* AlGaAs (87.5% Al)/GaAsP (43.75% P) grown on GaAs(001): ML-HSE06 + SOC (remark: this method failed a lab check) hole barrier from the first layer into the second -0.38 eV